At the ML-HSE06 + spin-orbit coupling level, the ZnCdSe (Zn content 56.25%)/InAlAs (In content 12.5%) heterojunction (substrate: Zn₀.₆₂₅Cd₀.₃₇₅Se(001)) (remark: this method failed a lab check) shows a hole barrier from the first layer into the second of -0.52 eV. According to ML-HSE06 + spin-orbit coupling, In0.3125Al0.6875N/Al0.875Ga0.125N on Al0.1875Ga0.8125N(0001) (remark: this method failed a lab check) has a hole barrier from the first layer into the second of 0.53 eV. At the ML-HSE06 + spin-orbit coupling level, the InPSb (Sb content 18.75%)/InAs heterojunction (substrate: InAs₀.₂₅P₀.₇₅(001)) (remark: this method failed a lab check) shows a hole barrier from the first layer into the second of -0.10 eV. At the ML-HSE06 + spin-orbit coupling level, In0.5Al0.5As0.75Sb0.25/BeSe0.6875Te0.3125 on GaAs(110) (remark: this method failed a lab check) shows a hole barrier from the first layer into the second of 0.88 eV. According to ML-HSE06 + spin-orbit coupling, CdS0.5625Te0.4375/Al0.625Ga0.375P0.0625Sb0.9375 on ZnSe(001) (remark: this method failed a lab check) has a hole barrier from the first layer into the second of -1.07 eV. At the ML-HSE06 + spin-orbit coupling level, In0.25Ga0.75As/AlAs0.25P0.75 on GaAs(001) (remark: this method failed a lab check) shows a hole barrier from the first layer into the second of 0.91 eV. At the ML-HSE06 + spin-orbit coupling level, the In₀.₅Ga₀.₅As₀.₉₃₇₅P₀.₀₆₂₅/HgMgSe (Hg content 18.75%) heterojunction (substrate: Si₀.₆₂₅Ge₀.₃₇₅(001)) (remark: this method failed a lab check) shows a hole barrier from the first layer into the second of 1.32 eV. According to ML-HSE06 + spin-orbit coupling, the In₀.₃₇₅Ga₀.₆₂₅As₀.₃₁₂₅P₀.₆₈₇₅/InAlP (In content 93.75%) heterojunction (substrate: GaAs(001)) (remark: this method failed a lab check) has a hole barrier from the first layer into the second of 0.08 eV.